ordered Cd₀.₈Zn₀.₂Se(110) surface (Cmc2₁) was studied in ML-r2SCAN, where its surface energy equals 0.33 J/m2.